Surrogate-model predictions

Formula	Symmetry	System	Theory	Remark	Result
tetragonal HfSiO4	I41/amd	niobium–iron complex (NbSi–FeSi)	surrogate HSE06	-	binding energy (energy released on pairing) for neutral defects 3.43 eV
cubic CaF2	-	defect pair of a vanadium interstitial and a tantalum atom occupying a calcium lattice site	estimated HSE06	shallow levels aren't counted	transition level (+5/+4) above E_v 3.58 eV
h-BN	P63/mmc	vacancy–lanthanum complex (VB–LaB)	estimated HSE06	shallow levels aren't counted	acceptor level (0/−1) below E_c 2.83 eV
c-BAs	-	vacancy–fluorine complex (VAs–FAs)	ML-estimated HSE06	shallow levels aren't counted	double acceptor level (−1/−2) above E_v 1.77 eV
wurtzite AlN	-	oxygen–yttrium complex (O_i–Y_Al)	ML-estimated HSE06	-	binding energy (energy released on pairing) for (Y_Al-O_i)^-2 formed from Y_Al^0 + O_i^-2 0.8 eV
c-Si	-	tellurium–silver complex (TeSi–AgSi)	ML-HSE06	-	binding energy (energy released on pairing) for Fermi energy at the valence band edge 0.82 eV
4H-SiC	-	defect pair of a native silicon interstitial and a vanadium atom occupying a carbon lattice site	ML-predicted HSE06	-	binding energy (energy released on pairing) for (vanadium_C-Si_i)^0 formed from vanadium_C^0 + Si_i^0 1.89 eV
MgO	Fm-3m	vacancy of Mg next to a vacancy of Mg	ML-predicted HSE06	-	binding energy (energy released on pairing) for neutral defects 1.71 eV
cubic GaAs	-	manganese–vacancy complex (Mn_i–Vac_As)	surrogate HSE06	-	binding energy (energy released on pairing) for (Vac_As-Mn_i)^0 formed from Vac_As^-1 + Mn_i^+1 1.8 eV
cubic Sc2O3	Ia-3	Ag on Sc's site next to interstitial H	ML-predicted HSE06	-	binding energy (energy released on pairing) for (Ag_Sc-H_i)^+1 formed from Ag_Sc^0 + H_i^+1 0.47 eV
beta-Ga2O3	C2/m	Ag on Ga's site next to Be on Ga's site	ML-HSE06	-	binding energy (energy released on pairing) for (Ag_Ga-Be_Ga)^-1 formed from Ag_Ga^0 + Be_Ga^-1 0.55 eV
low quartz (SiO2)	-	lithium–carbon complex (Li_i–C_O)	ML-HSE06	shallow levels aren't counted	double donor level (+2/+1) above E_v 1.26 eV
α-Al2O3	-	zinc–arsenic complex (ZnAl–AsO)	surrogate HSE06	-	binding energy (energy released on pairing) for (As_O-Zn_Al)^+3 formed from As_O^+3 + Zn_Al^0 2.67 eV
antiferrodistortive SrTiO3	-	oxygen–phosphorus complex (O_i–P_Sr)	ML-predicted HSE06	-	binding energy (energy released on pairing) for (P_Sr-O_i)^-3 formed from P_Sr^-1 + O_i^-2 0.96 eV
ZrO2	P42/nmc	In migration by the interstitial mechanism, tetragonal, charge +1	ML-predicted r2SCAN	-	migration barrier 1.39 eV
diamond-cubic C	-	migration of the Au_C–Vac_C pair, charge state 0	ML-HSE06	-	migration barrier 8.81 eV
wurtzite GaN	-	manganese diffusing interstitially, charge state +1	ML-predicted HSE06	-	migration barrier 1.27 eV
Si2N2O	Cmc21	Ta on Si's site next to Zr on Si's site	ML-predicted HSE06	-	binding energy (energy released on pairing) for (Ta_Si-Zr_Si)^-1 formed from Ta_Si^-1 + Zr_Si^0 0.81 eV
β-Si3N4	-	chromium diffusing interstitially, charge state 0	ML-estimated r2SCAN	-	migration barrier 0.42 eV
zincblende ZnSe	-	migration of the Ti_Zn–Vac_Zn pair, charge state 0	ML-predicted r2SCAN	-	migration barrier 1.53 eV
CuAu-I ordered InGaAs2	-	manganese–barium complex (MnGa–BaIn), an ordered alloy	surrogate HSE06	-	binding energy (energy released on pairing) for Fermi energy at the valence band edge 0.25 eV
bixbyite In2O3	-	molybdenum diffusing interstitially, charge state +2	ML-estimated r2SCAN	-	migration barrier 1.64 eV
monoclinic HfZrO4	Pc	lithium–copper complex (Li_i–Cu_Zr), an ordered alloy	ML-predicted HSE06	-	binding energy (energy released on pairing) for (Cu_Zr-Li_i)^-2 formed from Cu_Zr^-3 + Li_i^+1 1.48 eV
rutile GeO2	P42/mnm	Ga on O's site next to Hf on Ge's site	ML-estimated HSE06	-	binding energy (energy released on pairing) for (Ga_O-Hf_Ge)^+3 formed from Ga_O^+3 + Hf_Ge^0 0.29 eV
monoclinic HfO2	P21/c	chromium–scandium complex (Cr_i–Sc_Hf)	ML-estimated HSE06	shallow levels aren't counted	donor level (+1/0) above E_v 3.11 eV
zincblende GaSb	-	molybdenum diffusing interstitially, charge state +2	surrogate HSE06	-	migration barrier 1.22 eV
rhombohedral LaAlO3	-	hydrogen–gallium complex (H_i–Ga_O)	estimated HSE06	-	binding energy (energy released on pairing) for Fermi energy at the valence band edge -0.54 eV
NiSi	Pnma	Mo migration by the vacancy mechanism, orthorhombic, on Si's site, paired with a vacancy of Si	estimated r2SCAN	-	migration barrier 1.76 eV
zincblende InP	-	selenium–gallium complex (SeP–GaP)	estimated HSE06	shallow levels aren't counted	donor level (+1/0) above E_v 0.6 eV
wurtzite ZnO	-	sulfur–niobium complex (SO–NbZn)	estimated HSE06	shallow levels aren't counted	double donor level (+2/+1) above E_v 1.95 eV
zincblende ZnS	F-43m	yttrium–tantalum complex (YZn–TaZn)	surrogate HSE06	shallow levels aren't counted	double donor level (+2/+1) above E_v 2.41 eV
2H-MoS2	P63/mmc	titanium–sodium complex (TiMo–NaMo)	ML-predicted HSE06	-	binding energy (energy released on pairing) for (Na_Mo-Ti_Mo)^-1 formed from Na_Mo^-1 + Ti_Mo^0 0.87 eV